Properties predicted by machine learning for real and hypothetical materials (not calculations):

When V2NbBi (space group P4/mmm) is calculated with ML-GGA-PBEsol, the incompressibility is 154 GPa.

We ran ML-r2SCAN+rVV10 on CsNaSbCl6 (space group P-1) and found that its incompressibility is 13.6 GPa.

We ran ML-r²SCAN on Tl2Zn7Ga11B7O37 (space group R-3) and found that its incompressibility is 192 GPa.

When LiCa4Ni3 (space group I4/mmm) is calculated with ML-r²SCAN, the incompressibility is 37.5 GPa.

When Rb3Li2NpCl9 (space group P-3m1) is calculated with ML-r2SCAN+rVV10, the incompressibility is 23.2 GPa.

When Y4Ti3CrGe8 (space group Pbcm) is calculated with ML-r2SCAN+rVV10, the incompressibility is 102 GPa.

We ran ML-r²SCAN on Y2RuGe2 (space group C2/m) and found that its incompressibility is 103 GPa.

We ran ML-r²SCAN on Sc4O4Br (space group I4/m) and found that its incompressibility is 117 GPa.

We ran ML-r²SCAN on V3CoB3 (space group Cmcm) and found that its incompressibility is 283 GPa.

When Sr35Mo6N38 (space group Pmma) is calculated with ML-r²SCAN, the incompressibility is 71 GPa.

We ran ML-r²SCAN on La12MgCu2 (space group I4/m) and found that its incompressibility is 28.0 GPa.

When Y7Hf13 (space group Cm) is calculated with ML-r²SCAN, the incompressibility is 74 GPa.

We ran ML-r2SCAN+rVV10 on BaIn2P2 (space group R-3m) and found that its incompressibility is 55 GPa.

We ran ML-r²SCAN on Y2PdZn5 (space group P4/mmm) and found that its incompressibility is 82 GPa.

We ran ML-r²SCAN on CaLu3Ga2Si4Ge3 (space group Cmc2_1) and found that its incompressibility is 78 GPa.

We ran ML-r2SCAN+rVV10 on BeAl2SnAs4 (space group I-4) and found that its incompressibility is 73 GPa.